Within ML-r²SCAN, AgCa2Ge2F10 (#2) is found to have an effective mass (holes) of 5.3 m₀.
Within ML-r²SCAN+U, Fe3Mg3Ca2P4O18 (#10) is found to have an effective mass (holes) of 34 m₀.
Zn2PAt (#122) was studied in ML-r²SCAN+rVV10, where its effective mass (holes) equals 0.57 m₀.
HfBiAcO5 (#15) was studied in ML-r²SCAN, where its effective mass (holes) equals 1.46 m₀.